Surrogate-model predictions

Immm Nb3B4(001) on P63/mmc Ru(0001); estimated r²SCAN+rVV10; interface separation energy: 4.9 J m⁻²
P2/c InNbO4(010) on Fm-3m K2SnCl6(100); estimated r²SCAN+rVV10; interface separation energy: 0.4 J m⁻²